Estimates for ideal, clean interfaces

Within ML-r2SCAN+rVV10, Fd-3m ScNi2(111) on Im-3m K(111) is found to have a work of separation of 1.11 J/m².
Within ML-r2SCAN+rVV10, K(110) on LaAlO3(10−10) (rhombohedral perovskite structure) (remark: this method failed a lab check: a work of adhesion's change between two substrates) is found to have a work of separation of 0.53 J/m².
P4/mmm FeNi(101) on R-3c Al2O3(0001) was studied in ML-r2SCAN+rVV10 (remark: this method failed a lab check: work of separation), where its work of separation equals 2.11 J/m².
Within ML-r2SCAN+rVV10, Ca(111) on LiNbO3(11−20) (lithium niobate structure) (remark: this method failed a lab check: a work of adhesion's change between two substrates) is found to have a work of separation of 1.92 J/m².
Within ML-r2SCAN+rVV10, BaSe (100) grown on Si2CN4 (100) is found to have a work of separation of 0.76 J/m².
Within ML-r2SCAN+rVV10, TaS3 (10-1) grown on RbDyO2 (10-14) (remark: this method failed a lab check: work of separation) is found to have a work of separation of 0.55 J/m².
Within ML-r2SCAN+rVV10, CdP2 (100) grown on BaSe3 (001) is found to have a work of separation of 0.89 J/m².
Within ML-r2SCAN+rVV10, CsCl (110) grown on FeAs2 (010) is found to have a work of separation of 0.23 J/m².